Estimates, from a fitted model

# ML-estimated atomic volume [Å^3]; ML-estimated Young modulus [GPa]
ScAgPbS3 21 72
Si4O4F2S4Br3 22 21
Al2FeS4 19.0 78
SrGe4 (I4/mmm) 22 70
InAu 21 62
Sm4V6O21 13.7 110
Li5Zr2F13 11.0 90
Zn3PClO4 14.3 73
BaErHgO3 17.3 100
Rb2MgCl4 29 27
CeV2BrO9 15.4 62
CsLuHgTe3 36 30
Si2H3Cl5F2 21 9
Tb2Pt2O7 12.1 230
Bi(Rh3O4)2 11.5 160
Mn2.9Co0.1Cr2Ge3O12 10.8 190